Surrogate-model predictions

crystal, case, method, migration energy [eV]
Si3N4, "+2 state of the C_N-V_N pair, β-phase", surrogate r2SCAN, 4.08